InAlP₂(110) contacted by TiRu | ML-r²SCAN | specific interfacial energy: 0.9 J/m²